Machine-learning estimates, not calculations

Pnma IrGe(101) on Cmcm Nb2B3(010) was studied in ML-predicted r²SCAN+rVV10, where its work of separation equals 4.3 J/m².
Within ML-predicted r²SCAN+rVV10, Pm-3m CoGa(110) on Cmcm ScSi(010) is found to have a work of separation of 2.6 J/m².
Within ML-predicted r²SCAN+rVV10, I4/mmm Sr4P2O (001) on top of Fm-3m LiCl (100) is found to have a work of separation of 0.5 J/m².
Pm-3m CoAl (100) on top of I-4m2 KGa3 (112) was studied in ML-predicted r²SCAN+rVV10 (remark: this method failed a lab check: work of separation), where its work of separation equals 3.4 J/m².
Within ML-predicted r²SCAN+rVV10, I4/mcm TiSb2(101) on Pnma PdSi(111) is found to have a work of separation of 1.9 J/m².
I4/mmm OsAl2 (001) on top of P63/mmc BaAgP (10-10) was studied in ML-predicted r²SCAN+rVV10, where its work of separation equals 1.4 J/m².
Within ML-predicted r²SCAN+rVV10, R-3m Bi4Se3 (0001) on top of I4/mmm Gd2BiO2 (101) is found to have a work of separation of 0.6 J/m².
Within ML-predicted r²SCAN+rVV10, P21/c Pt5Se4 (001) on top of P4/mmm MnGa (001) is found to have a work of separation of 2.6 J/m².
Within ML-predicted r²SCAN+rVV10, Pm-3m TiIr3(100) on Fm-3m ThN(100) is found to have a work of separation of 3.8 J/m².
Im-3m Mo (111) on top of Immm CsS (010) was studied in ML-predicted r²SCAN+rVV10 (remark: this method failed a lab check: work of separation), where its work of separation equals 1.4 J/m².
Fm-3m Co2FeSi (111) on top of Pm-3m LiTl (110) was studied in ML-predicted r²SCAN+rVV10, where its work of separation equals 2.4 J/m².
Within ML-predicted r²SCAN+rVV10, Fm-3m Co2MnAl (110) on top of I4/mcm W5Si3 (110) is found to have a work of separation of 4.4 J/m².